Estimated by a model fitted to DFT

- Pmmn Cu3Sn(100) on I4/mmm KAgO(101): ML-r²SCAN+rVV10 (remark: this method failed a lab check: work of separation) work of separation 0.72 J/m²
- LaPd3(100) deposited on NdSe2(100): ML-r²SCAN+rVV10 (remark: this method failed a lab check: work of separation) work of separation 1.99 J/m²